A machine-learned model estimated all of the following values to approximate the stated functional; they are not calculations or measurements. Some random noise has been added.

When the Fe (110)/B-terminated TiB2 (0001) boundary decorated with C at a coverage of 0.33 ML (remark: not checked against measurements) is treated with ML-estimated r²SCAN, the work of adhesion (energy per area to part the interface into relaxed surfaces, leaving the impurity where the energy is lower) is about 4.5 J/m2.
The predicted impurity-modified work of separation for B-terminated ScB2 (11-21) coated with Ru (0001), with an amount of B equivalent to 0.15 ML at the boundary (remark: this method has passed no lab check, and failed one on pairs that react), using ML-estimated r2SCAN+rVV10, is about 5.3 J/m2.
The relaxed separation work for the Ir (001)/Nb2C (01-11) boundary decorated with 1.1e15 atoms/cm² of N (remark: not checked against measurements), according to ML-estimated r²SCAN, is 1.9 J/m2.
Based on ML-estimated r²SCAN, the work of separation after relaxation for Ag (001) bonded to VC (001) with a sheet density of 1.2e15 B atoms per cm² in between (remark: not checked against measurements) is estimated at about 1.6 J/m2.
The film-substrate work of separation (including relaxation, with the impurity remaining on the surface where it is more stable) that ML-estimated r²SCAN assigns to Cu3Au (111) in contact with VB (101) across an interface containing 8.9e14 O atoms per square centimetre (remark: not checked against measurements) is 0.01 J/m2.
Estimated work of adhesion (energy per area to part the interface into relaxed surfaces, leaving the impurity where the energy is lower) for the Al (111)/B-terminated HfB2 (0001) interface with 5.0e14 C atoms per square centimetre (remark: this method has passed no lab check, and failed one on pairs that react) (ML-estimated r2SCAN+rVV10): about 2.9 J/m2.
Within the ML-estimated r2SCAN+rVV10 approximation, the interfacial work of separation for Mo (110)/Sr-terminated SrHfO3 (010) with Zr at a dose of 3.0e14 cm^-2 between film and substrate (remark: this method failed a lab check: a work of adhesion's change between two substrates) takes the value about 1.6 J/m2.
Our ML-estimated r2SCAN+rVV10 estimate of the impurity-modified work of separation for the Cu (111)/Si-terminated La2SiO5 (010) boundary decorated with 7.3 atoms/nm² of H (remark: this method failed a lab check: a work of adhesion's change between two substrates) is 0.8 J/m2.
The predicted relaxed work of separation for the Pt (111)/MgO (110) stack with Cl at 11.5 atoms per nm² between the layers (remark: not checked against measurements), using ML-estimated r²SCAN, is 0.7 J/m2.
When the Ba (110)-on-Ni2Si (100) interface carrying 0.83 ML of N (remark: not checked against measurements) is treated with ML-estimated r²SCAN, the relaxed work of separation (cost per unit area of detaching the film, with the impurity on the more favourable face) is about 1.1 J/m2.
For Cr (110) deposited over 12.5 S atoms per square nanometre on Na2O (111) (remark: this method failed a lab check: a work of adhesion's change between two substrates), the relaxed adhesion energy (work per area to split the interface, minimized over which surface keeps the impurity) at the ML-estimated r2SCAN+rVV10 level of theory is about 0.74 J/m2.
